These notes report only estimates from a machine-learned model of what the named methods would give, not calculations or measurements. Some random noise has been added.

At the ML-HSE06 level, the pair binding energy (energy of the isolated neutral defects minus that of the neutral pair) for the nearest-neighbour pair of a single Ag atom replacing Si and a single In atom replacing Ge in SiGe, ordered as zinc blende (the real alloy is random) is 0.50 eV.
For reference, the ML-HSE06 vacancy-dopant cluster binding energy (amount by which the neutral cluster lies below all its isolated neutral parts) for the Bi2S2V cluster in silicon is 9.4 eV.
In ML-HSE06, the total binding energy associated with the vacancy-centred In3V cluster in silicon (remark: all defects neutral) is 5.2 eV.
For the neutral-pair binding energy of the Ni-on-Ge substitution immediately neighbouring substitutional Ba on the Ge site in SiGe, ordered as zinc blende (the real alloy is random), ML-HSE06 yields 1.1 eV.
The ML-HSE06 stepwise interstitial binding energy for an interstitial Na atom attached to the dopant-decorated vacancy P2V in Si (Fd-3m) (remark: all defects neutral) is about 2.8 eV.
For a vacant site bordered by two In and one S in substitutional positions in Ge (Fd-3m) (remark: all defects neutral), we find the ML-HSE06 total cluster binding energy to be 4.06 eV.
ML-HSE06 predicts the trapping energy (energy released when the neutral cluster binds one more neutral interstitial) for the Co_i defect added to a dopant-vacancy complex of composition BV in germanium to be 3.6 eV.
With ML-HSE06, the interstitial-to-cluster binding energy for W at an interstitial site added to the vacancy-dopant cluster Sb3V in silicon (remark: all defects neutral) is 2.24 eV.
The entry for Fe at an interstitial site trapped by a vacancy decorated with three Te on adjacent substitutional sites in Si (Fd-3m) records the ML-HSE06 sequential binding energy (energy with which the preformed neutral cluster holds one further neutral interstitial) as 1.4 eV.
Entry for SiGe, ordered as zinc blende (the real alloy is random) containing Sn substituting for Si and interstitial Co as nearest neighbours: ML-HSE06 defect-pair binding energy (all species neutral, positive for attraction) = about 0.3 eV.
Applied to As occupying one Ge site adjacent to an extra W atom between lattice sites in Ge, ML-HSE06 gives the neutral-pair binding energy (positive when the pair is more stable than its separate neutral parts) as about 0.4 eV.
Within ML-HSE06, the neutral-state binding energy for the 1NN complex of Re substituting for Si with interstitial Sc in SiGe (F-43m) comes to 2.22 eV.
When the vacancy-dopant cluster SnNV in silicon is treated with ML-HSE06, the total binding energy (fully separated minus clustered, neutral charge states throughout) is about 3.72 eV.
ML-HSE06 puts the pairing energy (isolated neutral defects minus neutral pair, positive if bound) for S at an interstitial site and B occupying one Ge site in adjacent positions in the SiGe (F-43m) lattice at 0.82 eV.
System: the Se-on-Si substitution in the first coordination shell of an interstitial Mn atom in silicon; functional: ML-HSE06; complex binding energy (sum of the two neutral formation energies minus that of the neutral pair): 0.5 eV.
With the ML-HSE06 functional, the pair binding strength (energy by which the neutral pair lies below its separate neutral constituents) for one La atom in place of a host Ge atom next to the Ag interstitial in SiGe works out to 2.2 eV.
Checked the ML-HSE06 trap binding energy (last interstitial only, all species neutral, positive if trapped) for Hf at an interstitial site trapped by a single In2V defect in germanium and got 2.2 eV.
In ML-HSE06, the pair binding energy associated with Au occupying one Ge site in the first coordination shell of an interstitial Cu atom in SiGe, ordered as zinc blende (the real alloy is random) (remark: all defects neutral) is about 1.3 eV.
